Estimated by a model fitted to DFT

| compound | symmetry | system | method | remark | result |
|---|---|---|---|---|---|
| zircon-type ZrSiO₄ | - | O-vacancy-assisted migration of O-site S, doubly positive | estimated r2SCAN | - | migration barrier 2.34 eV |
| monoclinic hafnium dioxide | - | In diffusing interstitially, triply positive | estimated r2SCAN | - | migration barrier 2.35 eV |
| α-quartz silicon(IV) oxide | - | K-I pair (Kᵢ–I(O)) | ML-HSE06 | shallow levels aren't counted | (2+/0) level relative to the valence band maximum 4.72 eV |
| CaF2 | Fm-3m | Mo migration by the interstitial mechanism, fluorite-type, charge +2 | estimated r2SCAN | - | migration barrier 2.08 eV |
| indium monophosphide | - | S-As pair (SP–AsP) | surrogate HSE06 | - | E_b (> 0 is attractive) for neutral defects -0.03 eV |
| sinoite (disilicon dinitride oxide) | - | La-B pair (LaSi–BSi) | ML-predicted HSE06 | shallow levels aren't counted | (+/0) level's depth below the conduction band minimum 5.9 eV |
| aluminium nitride | - | P-Mn pair (PAl–MnAl) | ML-predicted HSE06 | shallow levels aren't counted | (2−/3−) level's depth below the conduction band minimum 0.23 eV |
| hafnium(IV) silicate | #141 | vacancy-As pair (VHf–AsO) | surrogate HSE06 | shallow levels aren't counted | (4−/5−) level relative to the valence band maximum 5.04 eV |
| quartz-type germanium oxide | - | Zr-N pair (ZrGe–NO) | ML-HSE06 | shallow levels aren't counted | (2+/+) level relative to the valence band maximum 1.55 eV |
| gallium mononitride | - | vanadium interstitial defect complexed with substitutional P on the N site | ML-predicted HSE06 | - | E_b (> 0 is attractive) for P(N)[0] + vanadiumᵢ[2+] ⇌ (P(N)-vanadiumᵢ)[2+] 0.35 eV |
| 4H-SiC | P63mc | Al on C's site next to Sc on Si's site | ML-HSE06 | - | E_b (> 0 is attractive) for Al(C)[2+] + Sc(Si)[0] + 2 h⁺ ⇌ (Al(C)-Sc(Si))[4+] 1.9 eV |
| α-aluminium oxide | - | F-Sn pair (Fᵢ–Sn(Al)) | estimated HSE06 | - | E_b (> 0 is attractive) for neutral defects 4.87 eV |